Neural-network predictions for materials that may not exist.

When the Ti₆Nb₃Al₄Ge₃ (001) surface (I4/mcm) is calculated with ML-r2SCAN, the work function is 3.83 eV.